# Approximate values from a learned model for possibly hypothetical materials (not calculations)

germanium selenide [#129], calculated at 300 K
functional: ML-r²SCAN+rVV10
isotopically pure lattice thermal conductivity: 3.9 W/(m K)

hexagonal ScAl3C3(0001) with a CaF2-type NiSi2(111) overlayer
functional: ML-r²SCAN+rVV10 with HSE06 band edges
remark: this method failed a lab check
electron barrier: 0.73 eV

Cs2SnGe (cesium tin germanide) [#112], temperature: 300
functional: ML-r2SCAN
mean lattice thermal conductivity with one isotope of each element at 300 K by the Boltzmann equation in r2SCAN: 0.240 W/(m K)

V2CBi [#194]
functional: ML-r2SCAN
predicted band gap: 0.00 eV

amorphous Ta0.45Ga0.33Al0.22O1.95
functional: an ML model of a learned potential
density: 5.46 g/cm³

amorphous Al0.18Si0.82
functional: ML-r2SCAN
remark: a learned potential made the glass
formation energy: 0.18 eV/atom

GaAs0.625Sb0.375/In0.25Al0.125Ga0.625As on GaAs(001)
functional: ML-HSE06 with spin–orbit coupling
remark: this method failed a lab check
electron barrier from the first layer into the second: -0.22 eV

LiGeC [P-3m1]
functional: ML-r2SCAN
predicted band gap: 0.00 eV

Cu3Pt12Rh2Au intermetallic [#225]
functional: ML-r2SCAN
plasma frequency: 4.98 eV

(10-1)-oriented Te5Pd2Pt3 surface [#11]
functional: ML-r2SCAN
adsorption energy of H by r2SCAN: -0.04 eV

Ni9InSb2 (nickel indium antimonide) [#123], (210) face
functional: ML-r2SCAN
surface energy: 1.63 J/m2

CaRuSn intermetallic [#129], (001) face
functional: an ML model of the study of adsorption in HSE06+D4 (starting from r²SCAN's structures)
adsorption energy of H by HSE06+D4: -0.02 eV